# Machine-learning estimates for possibly hypothetical materials (not simulated directly)

Crystal	Method	Mass per unit volume [g cm⁻³]
glassy As37Sb3Se8Te52	an ML model of a learned potential	5.34